Approximate values from a learned model for real and hypothetical materials (not simulated directly):

We ran ML-DFT (r2SCAN) on TiNi2Ga on ZnO(0001) and found that its interfacial energy per unit area (γ$_{int}$) is -1.30 J/m^2.

When the rubidium potassium osmium oxide Rb$_{2}$K$_{2}$OsO$_{4}$ (space group C2/m) is calculated with ML-DFT (r2SCAN), the hole effective mass m$_{p}$* is 31.0 m0.

When CdTe/Hg0.625Cd0.375Se0.25Te0.75 on CdTe(001) is calculated with ML-HSE06 with spin–orbit coupling (remark: this method failed a lab check), the band offset VBM(CdTe) − VBM(Hg$_{0.625}$Cd$_{0.375}$Se$_{0.25}$Te$_{0.75}$) is -0.26 eV.

When amorphous Hf80Y20 oxide is calculated with ML-r2SCAN with HSE06's shift (remark: a learned potential made the glass; this method failed a lab check), the predicted optical gap E$_{opt}$ from Tauc extrapolation is 5.50 eV.

We ran ML-r2SCAN+rVV10 on the cadmium beryllium sulfide CdBeS$_{2}$ (space group P4$_{1}$2$_{1}$2) and found that its hole effective mass m$_{p}$* is 1.13 m0.

We ran ML-DFT (r2SCAN) on the (10-11) facet of hafnium tantalum carbide HfTa$_{4}$C$_{3}$ (space group R-3m) and found that its surface formation energy is 3.04 J/m^2.

When the lithium manganese rhodium oxide Li$_{2}$MnRh$_{2}$O$_{5}$ (space group P3m1) is calculated with ML-r2SCAN+U, the predicted bandgap energy is 1.27 eV.

We ran ML-DFT (r2SCAN) on crystalline HfScC$_{2}$ in contact with a-ZrO$_{2}$ (remark: a learned potential made the glass) and found that its work of separation with slabs frozen at the interface geometry is 4.38 J/m^2.